1. BeTe [P63mc, #186], bromine incorporated on the tellurium sublattice (Br_Te): ML-r2SCAN with HSE06 band edges (remark: further charges may be stable) donor level (+/0) above Ev 2.52 eV
2. Fe3Rh3Ti2 [Pmmm]: ML-r2SCAN meta-GGA predicted VBM–CBM gap 0.00 eV
3. β-Al1.5In0.5O3/β-AlGaO3 on β-YInO3(010): an ML model of a dielectric-dependent hybrid + SOC (remark: this method failed a lab check) VBO (β-Al1.5In0.5O3 − β-AlGaO3) -0.28 eV
4. a-Nb0.6Ta0.4O2.5/GaN stack: ML-r2SCAN with hybrid band edges (remark: a learned potential made the glass; this method failed a lab check) CBO (Nb0.6Ta0.4O2.5 − GaN) 0.85 eV
5. Hg2TeO5 [Pna21, #33]: ML-r2SCAN meta-GGA bulk elastic modulus 93 GPa
6. La0.5Y0.5InO3/SrSnO3 on NdScO3(001): an ML model of a dielectric-dependent hybrid + SOC (remark: this method failed a lab check) CBO (SrSnO3 − La0.5Y0.5InO3) -1.30 eV
7. WC/diamond(001) contact: ML-r2SCAN meta-GGA γ_int 5.07 J/m²
8. TaSbO4 [Pbcn, #60]: ML-r2SCAN meta-GGA electronic contribution to the dielectric constant from r2SCAN 5.23
9. Ba(ClO3)2·H2O [C2/c, #15], fluorine incorporated on the oxygen sublattice (F_O): ML-DD-RSH-CAM (remark: further charges may be stable) donor level (+/0) above Ev 4.58 eV
10. CuHg2GaS4 [I-4, #82], nitrogen incorporated on the sulfur sublattice (N_S): ML-HSE06 hybrid DFT (remark: further charges may be stable) donor level (+/0) above Ev 0.11 eV
11. SiSbPd10Rh19(010) slab [C2/m, #12]: ML-r2SCAN meta-GGA WF 4.83 eV
12. amorphous Al46B43Si11 oxide: ML-r2SCAN+rVV10 (remark: a learned potential made the glass) E-modulus 78 GPa
13. Zn2W3O8 [P63mc], (11-20) surface: ML-r2SCAN meta-GGA surface energy 1.60 J/m²
14. TmNiSb(110) [F-43m]/CaS(100) [Fm-3m] junction: ML-r2SCAN+rVV10 with HSE06 band edges (remark: 4f levels left out) VBO (TmNiSb − CaS) 2.57 eV
15. TiSnSe(101) slab [P4/nmm, #129]: an ML model of the study of adsorption in HSE06 (starting from r2SCAN's structures) adsorption energy E_ads of F at the HSE06 level -1.40 eV
16. P42/nmc HfO2(001) on Fd-3m Bi2Sn2O7(110): ML-r2SCAN+rVV10 (remark: this method failed a lab check) ideal work of separation 1.17 J/m²